Estimates, from a fitted model

Key facts about Al3B4InO12
• ML-estimated average volume per atom: 8.85 Å³

Re: ML-estimated volume per atom of KAlSe3
It's 28.4 Å^3.